Crystal  Method  Remark  Effective work function (EWF) [eV]
W3Lu–amorphous Al2O3 interface  ML-r2SCAN  a learned potential made the glass; this method failed a lab check  3.6
largely disordered Zn3Ta–amorphous Al2O3 interface, interfacial oxygen 2 nm⁻²  ML-r2SCAN  a learned potential made the glass; this method failed a lab check  4.1
Cr3Zr–amorphous SiO2 interface  ML-r2SCAN  a learned potential made the glass; this method failed a lab check  3.7
crystalline TaZn on amorphous HfO2  ML-r2SCAN  a learned potential made the glass; this method failed a lab check  3.8
Co3Cr–amorphous HfSiO4 interface  ML-r2SCAN  a learned potential made the glass; this method failed a lab check  4.4
largely disordered AlBe on amorphous ZrO2  ML-r2SCAN  a learned potential made the glass; this method failed a lab check  3.7
largely disordered Ga3Lu on amorphous HfO2 with 4.5 O/nm² between them  ML-r2SCAN  a learned potential made the glass; this method failed a lab check  3.9
largely disordered Ni3Bi–amorphous Al2O3 interface, interfacial oxygen 7 nm⁻²  ML-r2SCAN  a learned potential made the glass; this method failed a lab check  5.2
Mo3Be–amorphous HfO2 interface  ML-r2SCAN  a learned potential made the glass; this method failed a lab check  3.8
crystalline Pb3MoN4–amorphous Al2O3 interface  ML-r2SCAN  a learned potential made the glass; this method failed a lab check  4.1
Ag3Sr–amorphous HfSiO4 interface  ML-r2SCAN  a learned potential made the glass; this method failed a lab check  3.7
IrRu–amorphous ZrO2 interface, interfacial oxygen 7 nm⁻²  ML-r2SCAN  a learned potential made the glass; this method failed a lab check  5.6